Machine-learning estimates, not calculations

Calculations on a Li$_{2}$CN$_{2}$(101)/Si$_{2}$N$_{2}$O(110) stack with ML-estimated r2SCAN+rVV10 yield an interface separation energy of 1.79 J/m2.

Calculations on an Ir(111)/YSi(010) stack with ML-estimated r2SCAN+rVV10 yield an interface separation energy of 3.65 J/m2.

Calculations on a Co$_{2}$B(101)/YCo$_{5}$(10$\bar{1}$0) stack with ML-estimated r2SCAN+rVV10 yield an interface separation energy of 3.77 J/m2.

With ML-estimated r2SCAN+rVV10, we obtain for a NbP(001)/Sc$_{2}$C(0001) stack an interface separation energy of 2.92 J/m2.

Calculations on an AlB$_{2}$(10$\bar{1}$2)/Ru(10$\bar{1}$1) stack with ML-estimated r2SCAN+rVV10 yield an interface separation energy of 4.6 J/m2.

Calculations on a PtGe$_{2}$(110)/TiAl(101) stack with ML-estimated r2SCAN+rVV10 yield an interface separation energy of 2.37 J/m2.

With ML-estimated r2SCAN+rVV10, we obtain for a Cs$_{2}$SnCl$_{6}$(111)/RbN$_{3}$(100) stack an interface separation energy of 0.32 J/m2.

With ML-estimated r2SCAN+rVV10, we obtain for a MgSiAs$_{2}$(110)/AgInS$_{2}$(110) stack an interface separation energy of 0.84 J/m2.

With ML-estimated r2SCAN+rVV10, we obtain for C49-structured ZrSi$_{2}$(001) covered by Mo(110) (remark: this method has passed no lab check, and failed one on pairs that react) a work of interfacial separation per unit area of 4.02 J/m2.

Calculations on a TiB$_{2}$(10$\bar{1}$2)/Ni$_{3}$Si(100) stack with ML-estimated r2SCAN+rVV10 yield an interface separation energy of 4.98 J/m2.

Calculations on Pm-3m NbRh3(111) on Fd-3m Ge(100) with ML-estimated r2SCAN+rVV10 (remark: this method failed a lab check: work of separation) yield an interface separation energy of 3.04 J/m2.

With ML-estimated r2SCAN+rVV10, we obtain for R-3c ZnCO3(10-14) on P42/mnm MgF2(100) an interface separation energy of 0.7 J/m2.